A fitted model's guesses for materials that may not exist

Q: What does ML-r2SCAN give for Sr12Pd6Zr (Im-3, cubic)?
A: The imaginary part of the interband dielectric function at 1.25 eV is 20.

Q: What does ML-r²SCAN+rVV10 give for Ba2ZnN2(001) on a CuInTe2(110) substrate?
A: The interfacial dipole shift is -2.8 eV.